Estimates for ideal, clean interfaces

At the surrogate r²SCAN+rVV10 level, Pm-3m BaNbO3(100) on Pm-3m KZnF3(100) (remark: this method failed a lab check: work of separation) shows a work of separation of 2.2 J/m².
At the surrogate r²SCAN+rVV10 level, P-3m1 Ta<sub>2</sub>C(0001)/R-3m Sr<sub>3</sub>V<sub>2</sub>O<sub>8</sub>(01-15) (remark: this method failed a lab check: work of separation) shows a work of separation of 1.9 J/m².
At the surrogate r²SCAN+rVV10 level, Fm-3m ErSb(100)/P4/mmm NbIr(101) shows a work of separation of 2.4 J/m².
At the surrogate r²SCAN+rVV10 level, R-3m PdCoO<sub>2</sub>(01-15)/I4/mmm In(110) shows a work of separation of 2.6 J/m².
According to surrogate r²SCAN+rVV10, I4/mmm WSi<sub>2</sub>(110)/Fd-3m YIr<sub>2</sub>(111) has a work of separation of 3.9 J/m².
According to surrogate r²SCAN+rVV10, Pmn21 AgCd2GaS4(100) on P4/ncc Sr3SiO5(101) has a work of separation of 1.1 J/m².
At the surrogate r²SCAN+rVV10 level, MgWO<sub>4</sub>(−111) (wolframite structure) covered by TiAl(101) (remark: this method failed a lab check: a work of adhesion's change between two substrates) shows a work of separation of 1.6 J/m².
According to surrogate r²SCAN+rVV10, Fm-3m Ac(111)/Pm-3m Ni<sub>3</sub>Si(110) has a work of separation of 3.8 J/m².
At the surrogate r²SCAN+rVV10 level, Fm-3m Ba<sub>2</sub>MgWO<sub>6</sub>(111)/F-43m ZnSe(110) shows a work of separation of 0.5 J/m².
At the surrogate r²SCAN+rVV10 level, Cmcm SrSn(001)/C2/m TaAs<sub>2</sub>(20-1) shows a work of separation of 1.5 J/m².
At the surrogate r²SCAN+rVV10 level, BaO-ended BaTiO<sub>3</sub>(001) (cubic perovskite structure) covered by Be(0001) (remark: this method failed a lab check: a work of adhesion's change between two substrates) shows a work of separation of 0.8 J/m².
At the surrogate r²SCAN+rVV10 level, Im-3m Li(100)/Pmc2<sub>1</sub> AlGaN<sub>2</sub>(010) [wurtzite (10-10)] (remark: this method failed a lab check: work of separation) shows a work of separation of 1.8 J/m².
At the surrogate r²SCAN+rVV10 level, Pmn2<sub>1</sub> WTe<sub>2</sub>(001)/Pnnm Pd<sub>2</sub>B(010) shows a work of separation of 1 J/m².
According to surrogate r²SCAN+rVV10, P63/mmc Zn(0001) on P-1 Ca2V2O7(100) (remark: this method failed a lab check: work of separation) has a work of separation of 0.8 J/m².
At the surrogate r²SCAN+rVV10 level, Pnma TiSi(001)/C2/m Nb<sub>2</sub>Se(001) shows a work of separation of 1.6 J/m².
According to surrogate r²SCAN+rVV10, Pm-3m AuZn(100) on Pm-3m FeNi3(110) has a work of separation of 3.9 J/m².